{"formula": "YZn(100)/monoclinic Sc2O3(100) interface", "xc": "ML-r²SCAN+rVV10", "remark": "this method failed a lab check", "work of interfacial separation [J m⁻²]": 1.63}
{"formula": "V3S(110)/LaTaO4(100) interface", "xc": "ML-r²SCAN+rVV10", "remark": "this method failed a lab check", "work of interfacial separation [J m⁻²]": 1.56}
{"formula": "CuSe2(001)/CuGaS2(101) interface", "xc": "ML-r²SCAN+rVV10", "remark": "this method failed a lab check", "work of interfacial separation [J m⁻²]": 0.59}
{"formula": "ZrSiS(001)/trigonal SnO2(10-10) interface", "xc": "ML-r²SCAN+rVV10", "remark": "this method failed a lab check", "work of interfacial separation [J m⁻²]": 0.91}
{"formula": "CrB4(100)/Pt2Si(112) interface", "xc": "ML-r²SCAN+rVV10", "remark": "this method failed a lab check", "work of interfacial separation [J m⁻²]": 3.91}
{"formula": "PtTe2(0001)/MgO(100) interface", "xc": "ML-r²SCAN+rVV10", "remark": "this method failed a lab check", "work of interfacial separation [J m⁻²]": 0.38}
{"formula": "rhombohedral LaAlO3(10-11)/trigonal SiO2(10-10) interface", "xc": "ML-r²SCAN+rVV10", "remark": "this method failed a lab check", "work of interfacial separation [J m⁻²]": 3.08}
{"formula": "Sr3V2O8(01-12)/Sr2Nb2O7(010) interface", "xc": "ML-r²SCAN+rVV10", "remark": "this method failed a lab check", "work of interfacial separation [J m⁻²]": 1.00}
{"formula": "Mo3B2(100)/CoPt(001) interface, fit 2", "xc": "ML-r²SCAN+rVV10", "remark": "this method failed a lab check", "work of interfacial separation [J m⁻²]": 5.08}
{"formula": "V3Sb(110)/CaH2(011) interface", "xc": "ML-r²SCAN+rVV10", "remark": "this method failed a lab check", "work of interfacial separation [J m⁻²]": 2.29}
{"formula": "InSe(0001) [P-6m2]/Y3TaO7(110) interface", "xc": "ML-r²SCAN+rVV10", "remark": "this method failed a lab check", "work of interfacial separation [J m⁻²]": 0.38}
{"formula": "SrIn2P2(0001)/SrMg2Bi2(0001) interface", "xc": "ML-r²SCAN+rVV10", "remark": "this method failed a lab check", "work of interfacial separation [J m⁻²]": 1.15}